README: all listed values are machine-learned estimates of what the stated method would give and should not be cited as calculations or measurements. Some random noise has been added.

Applied to a Te–Au defect pair (Te_C–Auᵢ) in 4H-carborundum, ML-HSE06 gives the binding energy (neutral defects, energy released on pairing) as 1.7 eV.
Evaluating the binding energy Eb (energy cost of separating the pair) for neutral pair from neutral constituents for Cl replacing O neighboring Na replacing Zr in monoclinic ZrO2 with ML-HSE06 gives 5.9 eV.
When an interstitial Au atom neighboring F at the O position in rutile (TiO₂) is treated with ML-HSE06, the binding energy of the complex (> 0 is attractive) for neutral pair from neutral constituents is 1.17 eV.
Next is tellurium at the oxygen position paired with gold at an interstitial site in C-type yttrium oxide, where ML-HSE06 puts the binding energy (energy released on pairing) for neutral pair from neutral constituents at 0.9 eV.
In this work, the binding energy of the complex for neutral defects (isolated defects minus complex) for Br on As's site next to F on As's site in zinc-blende GaAs (F-43m) at the ML-HSE06 level is 1.1 eV.
Entry for a pair made of the Al interstitial and a missing Ce atom in ceria (CeO<sub>2</sub>) (No. 225): ML-HSE06 binding energy for neutral defects (> 0 is attractive) = 6.9 eV.
For N on O's site next to interstitial Mo in anatase TiO2 (I41/amd), ML-HSE06 gives the pair binding energy (positive = bound) for neutral defects as 3.27 eV.
The ML-HSE06 number for the association energy (energy released on pairing) for neutral pair from neutral constituents of the gold interstitial next to a substitutional arsenic impurity at the carbon site in 3C-SiC is 1.3 eV.
If you need the pairing energy for neutral defects (> 0 is attractive) for the Mn-Ti pair (Mn_i–Ti_Ca) in cubic CaF2 (Fm-3m), ML-HSE06 gives about 2.2 eV.
The ML-HSE06 number for the binding energy for neutral pair from neutral constituents (positive means attraction) of Au on Sc's site next to interstitial N in cubic Sc2O3 (Ia-3) is about 1.25 eV.
For interstitial F next to interstitial Zn in alpha-SnO (P4/nmm), we find the ML-HSE06 binding energy of the complex (energy released on pairing) for neutral defects to be 1.4 eV.
With exchange and correlation described by ML-HSE06, the pairing energy (neutral pair from neutral constituents, positive if bound) for the complex formed by the Zn vacancy and Sc at an interstitial site (V(Zn)–Scᵢ) in cubic ZnTe is 3.7 eV.
Going by ML-HSE06, the binding energy (positive if they attract) (between neutral defects) for a pair made of fluorine incorporated on the oxygen sublattice and cobalt incorporated on the gallium sublattice (F_O–Co_Ga) in beta-gallium(III) oxide (C2/m) should be 0.4 eV.
The value we adopt for the ML-HSE06 association energy for neutral pair from neutral constituents (positive = bound) of a pair made of substitutional S on the O site and substitutional Se on the O site in cubic magnesia (MgO) (Fm-3m) is -0.3 eV.
